# Output of a DFT surrogate for real and hypothetical materials

ML-HSE06 run on ZrMnAg2Te2Se2 (space group I222) finished: sub-bandgap reflectance = 0.21
ML-HSE06 run on DyOBr (space group R-3m) finished: sub-bandgap reflectance = 0.10
ML-HSE06 run on scandium titanium molybdenum oxide Sc2TiMoO8 (space group C2) finished: sub-bandgap reflectance = 0.14
ML-HSE06 run on BaSrMgZnS4 (space group R-3m) finished: sub-bandgap reflectance = 0.14
ML-HSE06 run on barium tin telluride Ba2SnTe3 (space group P-3m1) finished: sub-bandgap reflectance = 0.23
ML-r2SCAN run on silver niobium oxide Ag3NbO4 (space group P1) finished: sub-bandgap reflectance = 0.17
ML-r2SCAN run on magnesium tin arsenide MgSnAs2 (space group P1) finished: sub-bandgap reflectance = 0.27
ML-HSE06 run on strontium osmium oxide Sr3Os2O8 (space group R-3m) finished: sub-bandgap reflectance = 0.14
ML-PBEsol+U run on BaMn8O16 (space group P-1) finished: sub-bandgap reflectance = 0.24
ML-HSE06 run on calcium molybdenum oxide Ca2Mo3O8 (space group Cmc21) finished: sub-bandgap reflectance = 0.15
ML-HSE06 run on thorium nickel antimonide Th3Ni3Sb4 (space group I-43d) finished: sub-bandgap reflectance = 0.43
ML-HSE06 run on Na2F3 (space group C2/c) finished: sub-bandgap reflectance = 0.032
ML-HSE06 run on Co3Te4P5C4N2 (space group C2/c) finished: sub-bandgap reflectance = 0.26
ML-HSE06 run on thallium sulfide TlS3 (space group P-6c2) finished: sub-bandgap reflectance = 0.19
ML-HSE06 run on YH8RhC11O7 (space group I222) finished: sub-bandgap reflectance = 0.07
ML-r2SCAN run on Ra2La2AlGaO8 (space group P212121) finished: sub-bandgap reflectance = 0.11
ML-HSE06 run on MnTeO3 (space group Pnma) finished: sub-bandgap reflectance = 0.13
ML-HSE06 run on Ca2GaSbO6 (space group P21/c) finished: sub-bandgap reflectance = 0.10
ML-r2SCAN run on tin copper zirconium selenide SnCuZrSe3 (space group Cmcm) finished: sub-bandgap reflectance = 0.35
ML-r2SCAN run on Ti3H18C20O28 (space group P1) finished: sub-bandgap reflectance = 0.07
ML-r2SCAN run on indium cobalt zirconium selenide InCoZrSe3 (space group P-1) finished: sub-bandgap reflectance = 0.32
ML-r2SCAN run on SnO(SeO3) (space group R32) finished: sub-bandgap reflectance = 0.09
ML-PBEsol+U run on Mg2Co(BO3)2 (space group C2/m) finished: sub-bandgap reflectance = 0.08
ML-r2SCAN and r2SCAN+rVV10 run on CaPb(SeO3)2 (space group C2/c) finished: sub-bandgap reflectance = 0.10